Calculated results with some random noise added

Task: estimate the approximate HSE06 result for the In_Ga-P_N complex in hexagonal GaN.
Answer: ε(+1/0) measured down from the conduction band edge 2.65 eV

Q: What does approximate r2SCAN give for the interstitial Pd atom in the 0 charge state in Cu2O (space group Pn-3m) (cuprite)?
A: The migration barrier (in all three dimensions) is 0.63 eV.

Q: What does approximate HSE06 give for a complex of a N_O substitution and substitutional N on the O sublattice in α-quartz SiO2 (remark: the host may rearrange around N_O–N_O(+2))?
A: The charge-conserving binding energy for N_O(+1) + N_O(+1) → N_O–N_O(+2) is 2.25 eV.

Task: estimate the approximate HSE06 result for a nearest-neighbor pair of an extra, interstitial O atom and substitutional Si on the N sublattice in β-Si3N4 (remark: Si_N–O_i(+3) can rearrange into a lower defect; the host may rearrange around Si_N–O_i(+3); Si_N–O_i(+1) can rearrange into a lower defect; the host may rearrange around Si_N–O_i(+1); Si_N–O_i can rearrange into a lower defect).
Answer: +3/+1 ionization level above the VBM 1.35 eV

Q: What does approximate HSE06 give for Cl at a site normally held by O directly beside F at an interstitial site in monoclinic ZrO2 (space group P21/c)?
A: The 0/-1 level relative to the VBM is 4.72 eV.

Q: What does approximate HSE06 give for the Ga monovacancy adjacent to one Ti atom in place of a host Ga atom in beta-Ga2O3 (space group C2/m) (remark: v_Ga can rearrange into a lower defect)?
A: The pair binding energy (Ti_Ga(+1) + v_Ga(-1) → Ti_Ga–v_Ga(0)) is 0.64 eV.

Task: estimate the approximate HSE06 result for zirconium replacing an indium atom paired with interstitial fluorine in bixbyite In2O3 (remark: F_i can rearrange into a lower defect).
Answer: complex binding energy, Zr_In(+1) + F_i(-1) → Zr_In–F_i(0) 0.57 eV

Q: What does approximate HSE06 give for a nearest-neighbor pair of interstitial H and F replacing an O atom in cubic Sc2O3 (space group Ia-3)?
A: The E(+2/0) − E_VBM is 3.27 eV.

Task: estimate the approximate HSE06 result for a nearest-neighbor pair of S in place of one N atom and a S_N substitution in wurtzite AlN.
Answer: pair binding energy (S_N(0) + S_N(+1) → S_N–S_N(+1)) -0.05 eV

Task: estimate the approximate HSE06 result for a nearest-neighbor pair of a V_Zn vacancy and Li on the Zn site in crystalline InGaZnO4, with Ga and Zn ordered in rows (remark: the host may rearrange around Li_Zn–v_Zn(0)).
Answer: equilibrium binding energy at mid-gap -0.15 eV

Task: estimate the approximate r2SCAN result for Br migration by the interstitial mechanism in BAs (space group F-43m) (zinc-blende, charge +1).
Answer: migration enthalpy (in all three dimensions) 1.61 eV

Task: estimate the approximate r2SCAN result for O hopping via vacancies in SiC (space group F-43m) (3C, on C's site, paired with a vacancy of C, charge +2).
Answer: diffusion barrier (in all three dimensions) 5.12 eV

Q: What does approximate HSE06 give for the Al_Ti substitutional defect and Nb at a site normally held by Ti side by side in rutile TiO2 (remark: sensitive to the host's soft mode)?
A: The ε(+1/0) − E_V is 0.57 eV.

Task: estimate the approximate HSE06 result for fluorine at an oxygen site paired with a strontium atom occupying a hafnium site in monoclinic HfO2 (remark: the host may rearrange around F_O–Sr_Hf(+1); the host may rearrange around Sr_Hf(0)).
Answer: reaction energy gain for F_O(+1) + Sr_Hf(0) → F_O–Sr_Hf(+1) 0.48 eV

Q: What does approximate HSE06 give for a complex of cadmium in place of one indium atom and sulfur in place of one phosphorus atom in zinc-blende InP?
A: The binding energy (Fermi level at the valence band's top) is 0.56 eV.

Q: What does approximate HSE06 give for the Hf_Al-H_i pair in alpha-Al2O3?
A: The binding energy for Hf_Al(-1) + H_i(-1) → Hf_Al–H_i(-2) is 0.43 eV.

Task: estimate the approximate r²SCAN result for vanadium migration by the interstitial mechanism in LiTaO3 (space group R3c) (rhombohedral, charge +5) (remark: The lowest form's or the saddle's largest moves, in the smaller cell and then in HSE06, add up to over 0.8 Å, so HSE06's value is less sure).
Answer: migration barrier for 3D diffusion 3.07 eV

Task: estimate the approximate HSE06 result for a nearest-neighbor pair of an extra, interstitial H atom and Al in place of one Ge atom in quartz-type GeO2 (remark: the host may rearrange around Al_Ge–H_i(-2); at or just beyond a band edge in HSE06).
Answer: 0/-2 charge-state transition energy above the VBM 6.05 eV

Q: What does approximate r2SCAN give for the Li interstitial with charge +1 in BN (space group F-43m) (zinc-blende)?
A: The migration barrier (in all three dimensions) is 1.45 eV.

Q: What does approximate HSE06 give for a complex of a Sb_Si substitution and Te substituting for Si in c-Si?
A: The complex binding energy for total charge +2 is 0.04 eV.

Task: estimate the approximate HSE06 result for the nearest-neighbour configuration of substitutional B on the Ga site and one As atom in place of a host Ga atom in zinc-blende GaAs.
Answer: binding energy of the complex formed via As_Ga(0) + B_Ga(0) → As_Ga–B_Ga(0) 0.44 eV

Task: estimate the approximate HSE06 result for Fe on interstitial sites in the +1 charge state in InGaAs2 (space group P-4m2) (ordered zinc-blende, unpaired electrons: 3) (remark: The search reached its limit of time before it had tried every likely hop, so a lower path is likelier than usual).
Answer: rate-limiting migration barrier (within the (0 0 1) plane) 0.27 eV

Task: estimate the approximate HSE06 result for a nearest-neighbor pair of substitutional N on the O sublattice and a N_O substitution in hexagonal La2O3 (space group P-3m1) (remark: the host may rearrange around N_O–N_O(+8); N_O–N_O(+8) may not be converged; N_O(+4) may not be converged; a level of N_O–N_O may be missing).
Answer: defect-pair binding energy for N_O(+4) + N_O(+4) → N_O–N_O(+8) -0.79 eV

Q: What does approximate r2SCAN give for the 0 state of the interstitial He atom in SnO (tetragonal)?
A: The rate-limiting migration barrier (within the (0 0 1) plane) is 0.51 eV.

Task: estimate the approximate HSE06 result for an empty Be lattice site and a vacancy left by a missing O atom side by side in wurtzite BeO (space group P63mc).
Answer: neutral-state association energy 7.89 eV

Q: What does approximate HSE06 give for the O_C-S_C complex in diamond (C) (remark: O_C–S_C(-1) has rearranged away from the named sites; O_C–S_C(-2) has rearranged away from the named sites)?
A: The E_C − ε(-1/-2) is 0.17 eV.

Q: What does approximate HSE06 give for Cl_int^+1 in bulk 2H-WS2?
A: The kinetic barrier to long-range diffusion (within the (0 0 1) plane) is 0.16 eV.

Q: What does approximate HSE06 give for a complex of fluorine in place of one oxygen atom and yttrium at a hafnium site in HfSiO4 (space group I41/amd)?
A: The energy gain upon F_O(+1) + Y_Hf(0) → F_O–Y_Hf(+1) is 0.47 eV.

Task: estimate the approximate HSE06 result for Ti on Mo's site next to a vacancy of Mo in molybdenite (MoS2) (space group P63/mmc).
Answer: depth of the -1/-2 level below the CBM 0.73 eV

Task: estimate the approximate HSE06 result for a vacancy on the O site paired with the Si vacancy in orthorhombic Si2N2O (remark: v_O–v_Si(-3) may not be converged; v_O–v_Si(-4) may not be converged).
Answer: transition level above valence band (-3/-4) 5.46 eV

Task: estimate the approximate HSE06 result for the Ga vacancy directly beside the Cd-on-Ga substitution in zinc-blende GaP (remark: Cd_Ga–v_Ga(0) can rearrange into a lower defect; the host may rearrange around Cd_Ga–v_Ga(0); Cd_Ga–v_Ga can rearrange into a lower defect).
Answer: transition level below conduction band (0/-2) 1.79 eV

Q: What does approximate HSE06 give for the In_Cd-V_Cd pair in zinc-blende CdTe?
A: The binding energy for In_Cd(+1) + v_Cd(-2) → In_Cd–v_Cd(-1) is 0.58 eV.